ML-r²SCAN+rVV10 gives the (010) surface of Na2CuAs (Cmcm) an ionization potential of 2.76 eV.
ML-r²SCAN+rVV10 predicts that the (100) surface plane of Rb3BiTe3 (#198) has an ionization potential of 4.24 eV.
ML-DFT-r2SCAN predicts that the (015) surface plane of vanadyl arsenate (#62) has an ionization potential of 8.04 eV.
ML-DFT-r2SCAN predicts that the (33-1) surface plane of NaAlTe2 (#15) has an ionization potential of 5.26 eV.
ML-DFT-r2SCAN gives the (10-1) surface plane of NaFeSiBO6 (#4) an ionization potential of 6.42 eV.
ML-DFT-PBEsol gives the (110) surface plane of chalcopyrite manganese germanium diarsenide an ionization potential of 5.15 eV.
ML-DFT-r2SCAN gives the (100) surface plane of CsAgS (#62) an ionization potential of 3.47 eV.
ML-r²SCAN+rVV10 gives the (101) surface of Li2NdCuOSe2 (P4/nmm) (remark: 4f levels left out) an ionization potential of 3.64 eV.
ML-DFT-r2SCAN predicts that the (111) surface of In2FeSi3Sn3N9 (P21/c) has an ionization potential of 4.54 eV.
ML-r²SCAN+rVV10 predicts that the (001) surface plane of ordered BiSbTe0.5Se2.5 (#2) has an ionization potential of 5.65 eV.
ML-r²SCAN+U+rVV10 gives the (100) surface of Cu2Ta4O11 (C2) an ionization potential of 6.30 eV.
ML-r²SCAN+rVV10 gives the (011) surface plane of CdAlSbSe (#29) an ionization potential of 5.38 eV.
ML-r²SCAN+rVV10 predicts that the (0001) surface plane of Bi3Ga3W2Se13 (#149) has an ionization potential of 5.00 eV.
ML-DFT-r2SCAN gives the (100) surface plane of RuB4O8 (#82) an ionization potential of 7.31 eV.
ML-DFT-r2SCAN gives the (1-20) surface plane of ordered Cs0.5Li0.5Si2BC8 (#2) an ionization potential of 3.39 eV.
ML-r²SCAN+U+rVV10 predicts that the (110) surface of Y2NiSiO6 (Cmc21) has an ionization potential of 5.27 eV.
ML-DFT-r2SCAN predicts that the (120) surface plane of ordered K0.5Rb0.5PbF5 (#3) has an ionization potential of 9.26 eV.
ML-DFT-r2SCAN predicts that the (0001) surface plane of SrGa4Pb3S10 (#164) has an ionization potential of 5.83 eV.
ML-DFT-r2SCAN gives the (130) surface plane of barium digermanate (#64) an ionization potential of 6.15 eV.
ML-r²SCAN+rVV10 predicts that the (100) surface of HgS2 (Pa-3) has an ionization potential of 5.02 eV.
ML-r²SCAN+rVV10 predicts that the (010) surface of BaY2SnSe6 (Ima2) has an ionization potential of 5.89 eV.
ML-DFT-r2SCAN predicts that the (10-12) surface plane of AcSnSbO6 (#163) has an ionization potential of 6.50 eV.
ML-r²SCAN+rVV10 predicts that the (01-11) surface of Li4Lu2Fe2CF10 (P-3m1) has an ionization potential of 3.12 eV.
ML-DFT-r2SCAN gives the (0001) surface plane of manganese(II) oxide (#166) an ionization potential of 4.29 eV.
ML-DFT-PBEsol predicts that the (110) surface plane of Cr2Si3O12 (#66) has an ionization potential of 7.99 eV.
ML-DFT-r2SCAN gives the (001) surface plane of K2Tm9Nb2Cr3O22 (#11) (remark: 4f levels left out) an ionization potential of 2.15 eV.
ML-r²SCAN+D4 gives the (0001) surface plane of Y2CdSe2S2 (#166) an ionization potential of 6.93 eV.
ML-r²SCAN+rVV10 predicts that the (001) surface plane of Ba3CuO4 (#139) has an ionization potential of 2.33 eV.
ML-r²SCAN+rVV10 predicts that the (110) surface plane of TeWS8 (#139) has an ionization potential of 5.39 eV.
ML-r²SCAN+rVV10 predicts that the (001) surface plane of ditellurium pentoxide (#4) has an ionization potential of 7.50 eV.
ML-DFT-r2SCAN gives the (010) surface of Bi2PbO5 (Pbca) an ionization potential of 5.69 eV.
ML-DFT-r2SCAN gives the (010) surface plane of ordered Sn0.25Si0.75O2 (#71) an ionization potential of 7.84 eV.